Surrogate-model predictions

formula, theory, remark, result
cubic carbon(110) covered by rhodium trifluoride (10-14), ML-r2SCAN+rVV10, -, interface separation energy 2.81 J m⁻²
cesium azide (110) covered by CaMgC2O6(21-34), ML-r2SCAN+rVV10, -, interface separation energy 0.19 J m⁻²
Ti2AlN(0001) covered by Pd4Se(001), ML-r2SCAN+rVV10, -, interface separation energy 5.21 J m⁻²
monoclinic bismuth vanadate (010) covered by Nb3Si(100), ML-r2SCAN+rVV10, this method failed a lab check: work of separation, interface separation energy 2.65 J m⁻²
Ti3Se4(10-10) covered by LiZn(110), ML-r2SCAN+rVV10, -, interface separation energy 1.21 J m⁻²
calcium fluoride (110) covered by HgCdTe2(001) [zincblende (100)], ML-r2SCAN+rVV10, -, interface separation energy 0.23 J m⁻²
Im-3m Li(100) on I4/mmm ZrAl3(001), ML-r2SCAN+rVV10, -, interface separation energy 1.97 J m⁻²
MgCu2(110) covered by lanthanum tristannide (110), ML-r2SCAN+rVV10, -, interface separation energy 2.18 J m⁻²
platinum silicide (101) covered by TbMg(110), ML-r2SCAN+rVV10, -, interface separation energy 3.29 J m⁻²
Fd-3m LiGa(111) on P63/mcm Y5Ge3(0001), ML-r2SCAN+rVV10, -, interface separation energy 1.5 J m⁻²
t-HfO2(001) covered by yttrium diboride (10-11), ML-r2SCAN+rVV10, this method failed a lab check: work of separation, interface separation energy 1.9 J m⁻²
strontium stannate (010) covered by bismuth indate (100), ML-r2SCAN+rVV10, -, interface separation energy 1.41 J m⁻²
P-3m1 Ta2C(10-10) on P63/mmc NiSb(0001), ML-r2SCAN+rVV10, -, interface separation energy 4.67 J m⁻²
P4/nmm HfSiS(001) on I4/mcm Mo5Si3(100), ML-r2SCAN+rVV10, -, interface separation energy 1.95 J m⁻²
Pm-3m HoTl(110) on R-3m As(0001), ML-r2SCAN+rVV10, -, interface separation energy 1.28 J m⁻²
nickel nitride (0001) covered by nickel(111), ML-r2SCAN+rVV10, -, interface separation energy 4.27 J m⁻²
TaN-terminated tungsten carbide-structured tantalum nitride (10−11)/niobium(110) interface, ML-r2SCAN+rVV10, "this method has passed no lab check, and failed one on pairs that react", work of interfacial separation per unit area 4.58 J m⁻²
Ba2PCl(0001) covered by NbPd3(101), ML-r2SCAN+rVV10, this method failed a lab check: work of separation, interface separation energy 0.98 J m⁻²
tungsten carbide (10-10) covered by zirconium dihydride (101), ML-r2SCAN+rVV10, -, interface separation energy 3.74 J m⁻²
Im-3m Fe(110) on Pnma SrCaGe(100), ML-r2SCAN+rVV10, this method failed a lab check: work of separation, interface separation energy 1.18 J m⁻²
pentatungsten trisilicide (101) covered by LaMg(111), ML-r2SCAN+rVV10, -, interface separation energy 2.95 J m⁻²
iridium(111) covered by yttrium monoselenide (100), ML-r2SCAN+rVV10, -, interface separation energy 3.07 J m⁻²
indium(110) covered by molybdenum phosphide (10-11), ML-r2SCAN+rVV10, -, interface separation energy 2.37 J m⁻²
magnesium dititanate (001) covered by monoclinic molybdenum dioxide (10-1), ML-r2SCAN+rVV10, this method failed a lab check: work of separation, interface separation energy 1.84 J m⁻²